Surrogate-model predictions

bulk 2H-WS2, Ta_W-Be_i complex by estimated HSE06 (remark: shallow levels aren't counted) → +1/0 charge-state transition energy above the VBM 1.33 eV
monoclinic ZrO2, complex of one Ni atom in place of a host Zr atom and a vacancy left by a missing Zr atom at nearest-neighbour separation by estimated HSE06 (remark: shallow levels aren't counted) → (-4/-6) level measured from the valence band maximum 2.59 eV
rhombohedral LaAlO3, Be interstitial and substitutional Ba on the Al site side by side by surrogate HSE06 (remark: shallow levels aren't counted) → E(+1/-1) − E_VBM 4.84 eV
alpha-Al2O3 (R-3c), nearest-neighbor pair of Ta on the Al site and Sb at an Al site by surrogate HSE06 (remark: shallow levels aren't counted) → thermodynamic charge transition level (-2/-3) from the valence band 7.8 eV
sinoite (Si2N2O), first-neighbour pair formed by the As-on-Si substitution and the Mn_i defect by estimated HSE06 (remark: shallow levels aren't counted) → ε(0/-1) referenced to the valence band edge 4.84 eV
bixbyite In2O3 (Ia-3), Sn replacing an In atom beside substitutional Na on the In sublattice by estimated HSE06 (remark: shallow levels aren't counted) → transition level above valence band (0/-1) 0.73 eV
hexagonal La2O3 (P-3m1), Cu_La-V_La complex by surrogate HSE06 (remark: shallow levels aren't counted) → ε(-3/-4) − E_V 2.04 eV
3C-SiC (F-43m), C on Si's site next to vanadium (V, which isn't a vacancy) on C's site by surrogate HSE06 (remark: shallow levels aren't counted) → transition level above valence band (+1/0) 1.5 eV
HfSiO4 (I41/amd), Y on Hf's site next to a vacancy of Hf by ML-estimated HSE06 (remark: shallow levels aren't counted) → (-1/-3) level measured from the valence band maximum 2.02 eV
wurtzite AlN (P63mc), one Br atom in place of a host N atom as a nearest neighbour of As at a site normally held by N by ML-HSE06 (remark: shallow levels aren't counted) → +3/+2 level relative to the VBM 0.55 eV
crystalline InGaZnO4, with Ga and Zn ordered in rows, Cd_In substitution paired with a La_Ga substitution by estimated HSE06 (remark: shallow levels aren't counted) → transition level above valence band (+1/0) 0.38 eV
CuAu-I ordered InGaAs2 (P-4m2), complex of Sn occupying one Ga site and Ta substituting for In at nearest-neighbour separation, an ordered alloy by ML-HSE06 (remark: shallow levels aren't counted) → +2/+1 level, VBM-referenced 0.33 eV
HfO2 (Pca21), complex of the W_Hf substitutional defect and a single Lu atom replacing Hf at nearest-neighbour separation by estimated HSE06 (remark: shallow levels aren't counted) → ε(+1/0) − E_V 3.17 eV
wurtzite BeO, B on Be's site next to In on Be's site by ML-HSE06 (remark: shallow levels aren't counted) → transition level for -2/-3 relative to the VBM 8.36 eV
rutile SnO2 (P42/mnm), nearest-neighbor pair of a V_O vacancy and lanthanum in place of one tin atom by ML-predicted HSE06 (remark: shallow levels aren't counted) → (+2/+1) level measured from the valence band maximum 0.17 eV
wurtzite GaN (P63mc), interstitial Cu atom next to one N atom in an interstitial position by ML-predicted HSE06 (remark: shallow levels aren't counted) → +1/0 thermodynamic level (from VBM) 1.8 eV